Note: every value here is a machine-learned estimate of the named method's result; none was calculated or measured. Some random noise has been added.

In the case of interstitial Pd held at a complex of one vacancy and two S on adjoining lattice sites in Ge (Fd-3m) (remark: all defects neutral), the stepwise interstitial binding energy from estimated HSE06 is 2.67 eV.
Using estimated HSE06, we find that the pair binding energy (energy of the isolated neutral defects minus that of the neutral pair) for an interstitial Cr atom as a nearest neighbour of interstitial Au in SiGe, ordered as zinc blende (the real alloy is random) is 0.9 eV.
The estimated HSE06 result for the defect-defect binding energy of La occupying one Si site with the vanadium-on-Ge substitution as its nearest neighbour in SiGe (remark: all defects neutral) is about 3.42 eV.
Estimated HSE06 neutral-pair binding energy (positive when the pair is more stable than its separate neutral parts) for one Nb atom in an interstitial position adjacent to the B interstitial in Si: 1.92 eV.
Evaluating the binding energy for a pair of adjacent defects in SiGe comprising B at an interstitial site and Pd at an interstitial site (remark: all defects neutral) with estimated HSE06 gives 1.4 eV.
Turning to Zr at an interstitial site and the Zr_Si substitutional defect side by side in silicon, the estimated HSE06 defect binding energy (pair and separate parts all uncharged, positive means bound) amounts to 1.39 eV.
The estimated HSE06 value of the interstitial detachment energy (cost of moving the added interstitial far from the cluster, all species neutral) for an extra Au atom between lattice sites held at a cluster of two Bi substituted next to a vacancy in Si is about 3.6 eV.
Turning to a defect pair in silicon with the Si monovacancy next to Mo at a site normally held by Si, the estimated HSE06 complex binding energy (sum of the two neutral formation energies minus that of the neutral pair) amounts to 2.7 eV.
For silicon containing the Nb interstitial attached to a cluster of three Bi substituted next to a vacancy (remark: all defects neutral), the incremental interstitial binding energy at the estimated HSE06 level of theory is about 1.06 eV.
Q: What is the estimated HSE06 total association energy (energy released when the vacancy and all dopants come together, all species neutral) for a complex of one vacancy and two Sb and two Be on adjoining lattice sites in Ge? A: 4.8 eV.
The estimated HSE06 data give the complex binding energy (sum of the two neutral formation energies minus that of the neutral pair) for Li substituting for Si with an interstitial Nb atom as its nearest neighbour in Si (Fd-3m) as 2.45 eV.
Modelling a vacant site bordered by one Zn and one S in substitutional positions in Si (Fd-3m) with estimated HSE06, one finds that the total neutral-cluster binding energy is 4.6 eV.
